Surrogate-model predictions

orthorhombic CrB4(001)/hexagonal Ru(0001) stack
functional: ML-r2SCAN+rVV10
work of separation per unit area: 5.3 J/m²

trigonal Er2O2Se(01-11)/cubic BeSe(110) stack
functional: ML-r2SCAN+rVV10
work of separation per unit area: 0.8 J/m²

monoclinic TaSb2(20-1)/orthorhombic ZrSi2(010) stack
functional: ML-r2SCAN+rVV10
work of separation per unit area: 2.4 J/m²

CuZn(110) in contact with CoSi(001) (FeSi structure)
functional: ML-r2SCAN+rVV10
remark: this method has passed no lab check, and failed one on pairs that react
interface separation energy: 3 J/m²

rhombohedral BaNiF6(11-20)/rhombohedral RbHoSe2(10-14) stack
functional: ML-r2SCAN+rVV10
work of separation per unit area: 0.9 J/m²

hexagonal Nb2AlC(10-10)/cubic Po(100) stack
functional: ML-r2SCAN+rVV10
work of separation per unit area: 1.6 J/m²

cubic YB12(111)/rhombohedral CaSnO3(0001) stack
functional: ML-r2SCAN+rVV10
remark: this method failed a lab check: work of separation
work of separation per unit area: 0.6 J/m²

rhombohedral NiS(11-20)/tetragonal Ca4P2O(001) stack
functional: ML-r2SCAN+rVV10
remark: this method failed a lab check: work of separation
work of separation per unit area: 1.2 J/m²

Fm-3m NbN(100) on Ccce AuSn4(010)
functional: ML-r2SCAN+rVV10
work of separation per unit area: 1 J/m²

trigonal Ag2F(10-10)/orthorhombic Co2Si(101) stack
functional: ML-r2SCAN+rVV10
work of separation per unit area: 2.4 J/m²

tetragonal Ni2B(101)/cubic ZrO2(111) stack
functional: ML-r2SCAN+rVV10
remark: this method failed a lab check: work of separation
work of separation per unit area: 1.5 J/m²

cubic LaSn3(111)/orthorhombic Ag2GeS3(010) stack
functional: ML-r2SCAN+rVV10
remark: this method failed a lab check: work of separation
work of separation per unit area: 1 J/m²